Surrogate-model predictions

| formula | functional | remark | work of separation W_sep [J m⁻²] |
|---|---|---|---|
| Ru (10-11)/HoRh (100) junction | ML-estimated r²SCAN+rVV10 | - | 4.61 |
| Im-3m Fe(110) on P-3m1 Ag2F(10-10) | ML-estimated r²SCAN+rVV10 | - | 2.17 |
| Pd2Si (11-21)/LiCoO2 (0001) junction | ML-estimated r²SCAN+rVV10 | this method failed a lab check: work of separation | 1 |
| In (101)/LuPO4 (100) junction | ML-estimated r²SCAN+rVV10 | this method failed a lab check: work of separation | 0.47 |
| Pm-3m LaZn(110) on P63/mmc Ru(0001) | ML-estimated r²SCAN+rVV10 | - | 3.44 |
| Al (111)/Mo2N (100) interface | ML-estimated r²SCAN+rVV10 | this method has passed no lab check, and failed one on pairs that react | 2.84 |
| AlB2 (0001)/InAs (100) junction | ML-estimated r²SCAN+rVV10 | this method failed a lab check: work of separation | 1.56 |
| Na4OI2 (001)/Si2CN4 (100) junction | ML-estimated r²SCAN+rVV10 | - | 0.41 |
| Ag (110)/SrPd2 (111) junction | ML-estimated r²SCAN+rVV10 | - | 1.79 |
| SrS (100)/cubic C (111) junction | ML-estimated r²SCAN+rVV10 | - | 1.08 |
| Ca (110)/Sr3Sn2O7 (100) junction | ML-estimated r²SCAN+rVV10 | this method failed a lab check: work of separation | 1.06 |
| Tm (0001)/LaOS (201) junction | ML-estimated r²SCAN+rVV10 | this method failed a lab check: work of separation | 2.89 |